crystal; theory; interface energy [J m-2]
Pt3Pb on CdTe(001); ML-DFT (r2SCAN); 0.23
AlN(0001) contacted by ScAl3; ML-DFT (r2SCAN); 1.77
ZnS(001) contacted by ZrNi3; ML-DFT (r2SCAN); 0.52
GaSb(001) contacted by MoNi3; ML-DFT (r2SCAN); 0.68
AlGaAs2(001) contacted by Ti3AlC2; ML-DFT (r2SCAN); -0.41
diamond(111) contacted by ErZn12; ML-DFT (r2SCAN); 3.28
V3Ir on ZnO(10-10); ML-DFT (r2SCAN); 1.24
CdTe(110) contacted by ScCu; ML-DFT (r2SCAN); -0.52